CuCl2 in C2/m, No. 12 by ML-r²SCAN+rVV10 (remark: without LO-TO splitting) → ω_max(Γ) 317 cm-1
Rh(001) on Hf-ended HfB2(0001) (aluminium diboride structure) by ML-r²SCAN+rVV10 (remark: this method failed a lab check) → work of separation W_sep 6.3 J/m2
InAs/In0.0625Al0.25Ga0.6875As0.375Sb0.625 heterojunction, strained to AlSb (001) by ML-HSE06 with spin–orbit coupling (remark: this method failed a lab check) → conduction band step from InAs to In0.0625Al0.25Ga0.6875As0.375Sb0.625 0.7 eV
Al4IrEuSi2 in P4/mmm, No. 123 by ML-r2SCAN meta-GGA → shear modulus G 58 GPa
Cu3MnSi8P12 in P1, No. 1, (010) surface plane by ML-DFT (PBEsol) → work function Φ 5.2 eV
AlAsSb (Sb content 81.25%)/MgZnTe (Mg content 56.25%) heterojunction, strained to In0.125Al0.875Sb (001) by ML-HSE06 with spin–orbit coupling (remark: this method failed a lab check) → conduction band step from AlAs0.1875Sb0.8125 to Mg0.5625Zn0.4375Te 0.3 eV
MgMnVB2O6 in Pnn2, No. 34, temperature: 300 by ML-r2SCAN meta-GGA → mean κ_lat at room temperature with no phonon–isotope scattering (r2SCAN phonon BTE) 9 W/(m K)
VAuO4 in P-1, No. 2 by ML-r²SCAN+U → hole effective mass mp* 2.7 m0
Zn2CeSi2 in I4/mmm, No. 139 by ML-r2SCAN meta-GGA → bulk resistivity at room temperature 30 uOhm cm
GdIn3O6 in R-3, No. 148 by ML-r2SCAN meta-GGA → total (electronic + ionic) dielectric constant 12
Mo2BaRb2O8 in C2/c, No. 15, (20-1) surface plane by ML-r2SCAN meta-GGA → ionisation energy 6.0 eV
β-In0.5Ga1.5O3/β-Al1.25In0.25Ga0.5O3 on β-Al1.25Ga0.75O3(−201) by an ML model of a dielectric-dependent hybrid with spin–orbit coupling (remark: this method failed a lab check) → valence band step from β-Al1.25In0.25Ga0.5O3 to β-In0.5Ga1.5O3 0.5 eV
Sr2SiSe4 in Ama2, No. 40 by ML-r2SCAN meta-GGA → electronic part of the relative permittivity at the r²SCAN level 5.1
Zn6Sc5Y in Immm, No. 71 by ML-r2SCAN meta-GGA → formation enthalpy -0.4 eV/atom
Si0.03125Ge0.96875/Si0.78125Ge0.21875 on Si0.5Ge0.5(001) by ML-HSE06 with spin–orbit coupling (remark: this method failed a lab check) → valence band step from Si0.78125Ge0.21875 to Si0.03125Ge0.96875 0.7 eV
B2As9N17 in Amm2 by ML-r2SCAN meta-GGA (remark: without LO-TO splitting) → ω_max(Γ) 1581 cm-1
BaGaBO3F2 in P6_3/m, No. 176, N_O by ML-r²SCAN with HSE06 band edges (remark: further charges may be stable) → trap level Et − Ev (0/1-) 3.1 eV
PdBi2/Si(111), with segregated O by ML-r²SCAN with HSE06 band edges (remark: this method failed a lab check) → Schottky barrier height for electrons 0.6 eV
amorphous Ti46Te39Ga15 oxide by ML-r²SCAN+rVV10 (remark: a learned potential made the glass) → per-atom formation energy -2.3 eV/atom
Ag(111) on Si2N2O(010) (sinoite structure) by ML-r²SCAN+rVV10 (remark: this method failed a lab check) → work of separation W_sep 1.2 J/m2
Ta3B4/AlN(0001) by ML-r²SCAN with HSE06 band edges (remark: this method failed a lab check) → Schottky barrier height for electrons 2.8 eV
Os(0001)–NiSi2(111) interface by ML-r²SCAN+rVV10 (remark: this method failed a lab check) → work of separation W_sep 3.9 J/m2
Pt3Sn(111)–Hf-ended SrHfO3(101) interface by ML-r²SCAN+rVV10 with HSE06 band edges → Schottky barrier height for electrons 3.2 eV
Mo2N(101) grown on PtSi(011) by ML-r²SCAN+rVV10 (remark: this method failed a lab check) → work of separation W_sep 4.1 J/m2